Task: estimate the ML-r2SCAN result for Sc3AsO6 in #2.
Answer: r2SCAN-calculated gap in the absence of spin-orbit effects 3.7 eV

Task: estimate the ML-r2SCAN result for TiSb2Zn in #59.
Answer: second-order elastic constant C11 141 GPa

Task: estimate the ML-r2SCAN result for Cr2TaSe4 in #12.
Answer: ν 0.26

Task: estimate the ML-r2SCAN+U shifted to the HSE06 gap result for Co2(SO3)F2 in #62.
Answer: static index of refraction (electronic only) 1.7

Q: What does ML-r2SCANh give for ordered Sr1.5Ca1.5GeIr3O11 in #123?
A: The ρ is 7.9 g/cm3.

Q: What does ML-r2SCAN give for AuMgPt in #62?
A: The largest gap in the phonon spectrum is 27 cm⁻¹.

Task: estimate the ML-r2SCAN result for KCoO2 in #194 (at 300 K).
Answer: lattice component of thermal conductivity (κ_l) 33 W/mK

Q: What does ML-r2SCAN give for SiRuGe in #63?
A: The bulk modulus −V(∂P/∂V) is 181 GPa.

Q: What does ML-r2SCAN+rVV10 give for Pmmn Cu3Sn(001) on top of Fd-3m MgCu2(100)?
A: The ΔΦ (Cu3Sn relative to MgCu2) is 0.3 eV.

Task: estimate the ML-r2SCAN+U+rVV10 shifted to the HSE06 gap result for Ra2UF8 in #12.
Answer: predicted optical absorption onset relative to E_g 2.37 eV

Q: What does ML-r2SCAN give for Sc15Nb4P6Se5 in #42?
A: The CIE 1976 lightness is 72.

Q: What does ML-r2SCAN with HSE06 band edges give for Va_La in LaZn3As3 in #194 (in the growth that favours it most) (remark: further charges may be stable)?
A: The formation energy E_f of the defect with charge 0 for a Fermi level at the top of the valence band is 1.9 eV.